Formula, Space group, Method, Remark, Result
"InxAl1−xP (x = 0.9375)/InAs interface, pseudomorphic on InP(001)", -, ML-HSE06+SOC, this method failed a lab check, barrier height for holes going from In0.9375Al0.0625P to InAs -0.60 eV
monoclinic K2BeO2, No. 14, ML-DD-r2SCANH, -, estimated bandgap 6.73 eV
monoclinic phosphorus trifluoride, No. 14, ML-r2SCAN+U, -, electron effective mass 2.03 m_e
"amorphous Si–Y–O (31.4 at.% Si, 2.4 at.% Y and 66.3 at.% O)", -, ML-HSE06, a learned potential made the glass, estimated bandgap with tail states 6.26 eV